Neural-network predictions for materials that may not exist

We ran ML-r²SCAN+U+rVV10 on zinc pyrovanadate (C2/c, #15) and found that its crystal density is 4.1 g/cm3.
When Rh₇Nb₃Se₂₀ (P2₁/m, #11) is calculated with ML-DFT (r2SCAN), the crystal density is 6.7 g/cm3.
We ran ML-DFT (r2SCAN) on Ti₃VMo₂As₆ (R-3m, #166) and found that its crystal density is 6.9 g/cm3.
When DyScMn2FeSi3 (I-4m2) is calculated with ML-DFT (r2SCAN), the crystal density is 5.9 g/cm3.
We ran ML-DFT (r2SCAN) on SrHf₂O₅ (P2₁/c, #14) and found that its crystal density is 8.1 g/cm3.
We ran ML-DFT-PBEsol on TiNb3TaTe2Se6 (P63/mmc) and found that its crystal density is 7.7 g/cm3.
We ran ML-r²SCAN+rVV10 on B₂₂H₁₈O₈ (P-1, #2) and found that its crystal density is 1.5 g/cm3.
We ran ML-DFT (r2SCAN) on FrNa₂Gd₃I₆Br₆ (P2₁, #4) and found that its crystal density is 4.4 g/cm3.
We ran ML-DFT (r2SCAN) on TaGe₄N₇ (F-43m, #216) and found that its crystal density is 6.7 g/cm3.
When Ti₂Ta₄Cr₁₁Al (P-3m1, #164) is calculated with ML-DFT (r2SCAN), the crystal density is 10 g/cm3.
When ordered Cs₁.₅Rb₀.₅YGe (I-42d, #122) is calculated with ML-r²SCAN+rVV10, the crystal density is 3.7 g/cm3.
We ran ML-r²SCAN+rVV10 on Ba₃Te₂S (R-3, #148) and found that its crystal density is 4.9 g/cm3.
When Rb5Sr3Cd2Sb5 (F-43m) is calculated with ML-r²SCAN+rVV10, the crystal density is 4.3 g/cm3.
When PaUZr (I4mm, #107) is calculated with ML-DFT (r2SCAN), the crystal density is 13 g/cm3.
We ran ML-DFT (r2SCAN) on Sr3Al4Si3Pd2 (P-3) and found that its crystal density is 4.1 g/cm3.
When KTl₇U₂O₁₀ (P1, #1) is calculated with ML-r²SCANh, the crystal density is 8.7 g/cm3.